# Predictions of a model fitted to DFT for possibly hypothetical materials (not first-principles results)

* MnNi2O4 in P2/c: ML-r²SCAN+U maximum phonon frequency 680 cm^-1
* Zn2CoPd in Fm-3m: ML-r2SCAN meta-GGA estimated band gap in the presence of spin-orbit coupling 0.00 eV
* SmCoSi3 in P4/m: ML-r2SCAN meta-GGA interband imaginary permittivity ε″ at 0.75 eV 28.8
* half-Heusler TaIrSn, temperature: 300 K: ML-r2SCAN meta-GGA κL at 100 nm grain size 12.0 W/mK
* La2CoGaSe6 in R-3: ML-r²SCAN+U vibrational frequency with the highest IR intensity 173 cm^-1
* Y2Fe3Ni2O14 in Cc, temperature: 300 K: ML-r²SCAN+U κL,c 3.49 W/mK
* (H3O)VO3 in Pna21: ML-r²SCAN+rVV10 stiffness coefficient c66 17.5 GPa
* SrScZn2Sn2 in P-3m1: ML-r2SCAN meta-GGA interband imaginary permittivity ε″ at 5 eV 7.50
* Al2InSi2 in I4/mmm: ML-r2SCAN meta-GGA resistivity scaling figure of merit ρλ for the best axis 10.5 ×10⁻¹⁶ Ω m²
* RuCo2Te in Pnma: ML-r2SCAN meta-GGA magnetization 0.570 T
* CoO2 in P-3c1: ML-r²SCAN+U+rVV10 E(lowest non-FM order) − E(FM) -7 meV per magnetic atom
* BeS in R3m: ML-HSE06+D3 atomic volume 13.9 Å^3/atom
* Y6C2Te3Se in C2/m: ML-r2SCAN meta-GGA estimated band gap in the presence of spin-orbit coupling 0.00 eV
* GdAu5 in P6/mmm: ML-r2SCAN meta-GGA stiffness coefficient c33 190 GPa
* Na(H2SeO3)(HSeO3) in Pc: ML-r2SCAN meta-GGA estimated volume deformation potential of the minimum direct band gap 0.13 eV
* BiS2 in R-3m: ML-r²SCAN+rVV10 imaginary relative permittivity (2nk) at 633 nm 2.3